Rough figures, taken from calculations and perturbed at random

[approximate HSE] tetragonal ZrO2 in P42/nmc, F_{i} migration, 1- charge state (remark: With this defect the whole of the smaller supercell can distort from the tetragonal structure, and fall in r2SCAN by 0.4 eV): barrier to long-range migration in three dimensions = 1.23 eV
[approximate r²SCAN] rutile TiO2 in P42/mnm, V_{Ti}-mediated W_{Ti} diffusion, 2- charge state: migration energy barrier along the [0 0 1] direction = 2.42 eV
[approximate r²SCAN] ZnSe, H_{i} migration, 1- charge state: barrier to long-range migration in three dimensions = 0.79 eV
[approximate HSE] hexagonal La2O3 in P-3m1, Ru_{i} migration, 2+ charge state (remark: If the spin changes on the way, to 2 unpaired electrons, the barrier in r2SCAN could be as low as 2.71 eV; If the spin changes on the way, to 2 unpaired electrons, the barrier in HSE06 could be as low as 2.69 eV): (0 0 1) in-plane migration barrier = 3.01 eV
[approximate HSE] rhombohedral YOF in R-3m, N_{i} migration, 3- charge state (remark: In r2SCAN a form with the displaced host atom further from the guest, or the host further rearranged, lies up to 0.5 eV below the lowest compact form; In r2SCAN the search met a form with two or more host atoms on other elements' sites, 1.3 eV under the path's top): (0 0 1) in-plane migration barrier = 1.81 eV
[approximate HSE] MgO, Mn_{i} migration, 2+ charge state, unpaired electrons: 5: barrier to long-range migration in three dimensions = 0.72 eV
[approximate HSE] diamond-cubic C in Fd-3m, Mg_{i} migration, 2+ charge state: barrier to long-range migration in three dimensions = 2.07 eV
[approximate r²SCAN] bixbyite Sc2O3 in Ia-3, F_{i} migration, 1- charge state: barrier to long-range migration in three dimensions = 2.02 eV
[approximate r²SCAN] β-Ga2O3 in C2/m, Ti_{i} migration, 2+ charge state (remark: In r2SCAN a form with the displaced host atom further from the guest, or the host further rearranged, lies up to 0.2 eV below the lowest compact form; In r2SCAN, at the highest saddle, a mostly filled level lies 0.21 eV above the host's conduction edge, so with that method's gap the defect may not hold this charge there; The program warned of excitonic_instability at the lowest form or on the highest hop, so an electronic state may not be the lowest; At the highest saddle the closed shell isn't the lowest electronic state): migration energy barrier along the [0 0 1] direction = 1.05 eV
[approximate r²SCAN] WS2 in P63/mmc, Li migration by the interstitial mechanism, bulk 2H, charge +1: (0 0 1) in-plane migration barrier = 0.75 eV
[approximate r²SCAN] LaAlO3 in R-3c, Si migration by the interstitial mechanism, rhombohedral, charge 0 (remark: r2SCAN's barrier changed by -0.34 eV from the smaller supercell to the larger, so it may not be converged in the cell's size): barrier to long-range migration in three dimensions = 1.1 eV
[approximate HSE] bixbyite In2O3 in Ia-3, Ge_{i} migration, 4+ charge state (remark: r2SCAN's barrier changed by -0.67 eV from the smaller supercell to the larger, so it may not be converged in the cell's size): barrier to long-range migration in three dimensions = 1.03 eV
[approximate r²SCAN] rock salt TiC in Fm-3m, H_{i} migration: barrier to long-range migration in three dimensions = 0.21 eV
[approximate r²SCAN] α-quartz SiO2 in P3221, Li_{i} migration, 1+ charge state: migration energy barrier along the [0 0 1] direction = 0.25 eV
[approximate r²SCAN] WC-type TaN in P-6m2, V_{Ta}-mediated Zn_{Ta} diffusion: (0 0 1) in-plane migration barrier = 3.16 eV
[approximate r²SCAN] ordered zinc blende SiGe in F-43m, Fe_{i} migration, neutral charge state, unpaired electrons: 2 (remark: The search reached its limit of time before it had tried every likely hop, so a lower path is likelier than usual): barrier to long-range migration in three dimensions = 0.83 eV
[approximate r²SCAN] ordered crystalline InGaZnO4 in P2/m, Ag_{i} migration, 2+ charge state, unpaired electrons: 1 (remark: In r2SCAN a form with the displaced host atom further from the guest, or the host further rearranged, lies up to 0.2 eV below the lowest compact form): migration energy barrier along the [0 1 0] direction = 0.53 eV
[approximate r²SCAN] tetragonal SnO in P4/nmm, Ti_{i} migration, 2+ charge state (remark: r2SCAN's barrier changed by +0.40 eV from the smaller supercell to the larger, so it may not be converged in the cell's size): (0 0 1) in-plane migration barrier = 2.11 eV
[approximate r²SCAN] fluorite-type NiSi2 in Fm-3m, H_{i} migration (remark: The final single points moved r2SCAN's barrier by +0.24 eV, so it depends on the k-points, or on which electronic state a run finds): barrier to long-range migration in three dimensions = 0.44 eV
[approximate r²SCAN] zircon-type ZrSiO4 in I41/amd, V_{O}-mediated S_{O} diffusion, 2+ charge state: barrier to long-range migration in three dimensions = 2.16 eV
[approximate r²SCAN] GaSb, V_{Ga}-mediated Ge_{Ga} diffusion, 2- charge state: barrier to long-range migration in three dimensions = 1.68 eV
[approximate r²SCAN] rutile SnO2 in P42/mnm, Na_{i} migration, 1+ charge state: migration energy barrier along the [0 0 1] direction = 0.46 eV
[approximate r²SCAN] GaP, He_{i} migration, neutral charge state: barrier to long-range migration in three dimensions = 1.13 eV
[approximate r²SCAN] Ir, V_{Ir}-mediated Pt_{Ir} diffusion: barrier to long-range migration in three dimensions = 2.81 eV